Surrogate-model predictions for known or invented materials (not first-principles results):

When Sb on Sn's site in AgSn2AsS4 (space group P-1) is calculated with ML-HSE06 (remark: further charges may be stable), the (1+/0) CTL below the CBM is 0.30 eV.
When a substitutional Bi impurity at the As site in Sr4As2O (space group #139) is calculated with ML-HSE06 (remark: further charges may be stable), the (1+/0) CTL below the CBM is 1.68 eV.
We ran ML-HSE06 on Br on S's site in Ag2In2Se3S (space group C2) (remark: further charges may be stable) and found that its (1+/0) CTL below the CBM is 0.00 eV.
We ran ML-DD-RSH-CAM on a substitutional F impurity at the S site in ullmannite-type BiIrS (remark: further charges may be stable) and found that its (1+/0) CTL below the CBM is 0.13 eV.
When a Br vacancy in C14H16BrNO4 (space group #4) is calculated with ML-r2SCAN with HSE06 band edges (remark: further charges may be stable), the (1+/0) CTL below the CBM is 3.45 eV.
When Ta on Hf's site in SrHfO3 (space group Pnma) is calculated with ML-r2SCAN with HSE06 band edges (remark: further charges may be stable), the (1+/0) CTL below the CBM is 0.99 eV.
When a substitutional Ge impurity at the Si site in Ba2ZnSi2O7 (space group #113) is calculated with ML-HSE06 (remark: further charges may be stable), the (1+/0) CTL below the CBM is 5.08 eV.
We ran ML-HSE06 on antisite S on the As sublattice in ZnAlAsS (space group #160) (remark: further charges may be stable) and found that its (1+/0) CTL below the CBM is 0.02 eV.
When a substitutional Sn impurity at the Ga site in Ga3AlN4 (space group #215) is calculated with ML-r2SCAN with HSE06 band edges (remark: further charges may be stable), the (1+/0) CTL below the CBM is 0.05 eV.
When a substitutional P impurity at the Si site in Sr3Ga3SbSi2O14 (space group #150) is calculated with ML-r2SCAN with HSE06 band edges (remark: further charges may be stable), the (1+/0) CTL below the CBM is 0.55 eV.
We ran ML-HSE06 on a substitutional Pr impurity at the Sr site in SrSi2O5 (space group #3) (remark: further charges may be stable; 4f levels left out) and found that its (1+/0) CTL below the CBM is 0.89 eV.
When interstitial Zn in Zn3InAsTe3 (space group Pmm2) is calculated with ML-r2SCAN+rVV10 with HSE06 band edges (remark: further charges may be stable), the (1+/0) CTL below the CBM is 0.51 eV.
When a substitutional vanadium impurity at the Mg site in MgBeS2 (space group #122) is calculated with ML-HSE06 (remark: further charges may be stable), the (1+/0) CTL below the CBM is 2.24 eV.
When interstitial H in In2GeSe (space group #122) is calculated with ML-HSE06 (remark: further charges may be stable), the (1+/0) CTL below the CBM is 0.00 eV.
When a substitutional F impurity at the O site in gamma-magnesium orthosilicate is calculated with ML-r2SCAN with HSE06 band edges (remark: further charges may be stable), the (1+/0) CTL below the CBM is 1.26 eV.
When I vacancy in LaBi2O4I (space group P4/mmm) is calculated with ML-r2SCAN with HSE06 band edges (remark: further charges may be stable), the (1+/0) CTL below the CBM is 0.00 eV.
When a substitutional Cl impurity at the S site in BiRhS (space group #198) is calculated with ML-r2SCAN with HSE06 band edges (remark: further charges may be stable), the (1+/0) CTL below the CBM is 0.03 eV.
We ran ML-r2SCAN with HSE06 band edges on a Ni interstitial in Ni2WO4 (space group #2) (remark: further charges may be stable) and found that its (1+/0) CTL below the CBM is 0.88 eV.
When a substitutional Si impurity at the Ga site in Ga3AlO6 (space group #2) is calculated with ML-HSE06 (remark: further charges may be stable), the (1+/0) CTL below the CBM is 0.00 eV.
When a Ga interstitial in PbGa2S4 (space group #70) is calculated with ML-r2SCAN with HSE06 band edges (remark: further charges may be stable), the (1+/0) CTL below the CBM is 0.77 eV.
When a substitutional C impurity at the N site in InN (indium nitride) (space group #186) is calculated with ML-HSE06 (remark: further charges may be stable), the (1+/0) CTL below the CBM is 0.39 eV.
When a substitutional F impurity at the O site in InSc3O6 (space group #2) is calculated with ML-HSE06 (remark: further charges may be stable), the (1+/0) CTL below the CBM is 0.55 eV.
We ran ML-HSE06 on interstitial H in Ag2CdSnSe3S (space group #8) (remark: further charges may be stable) and found that its (1+/0) CTL below the CBM is 0.01 eV.
When Ce on Sc's site in ScF3 (space group Cmcm) is calculated with ML-HSE06 (remark: further charges may be stable), the (1+/0) CTL below the CBM is 4.38 eV.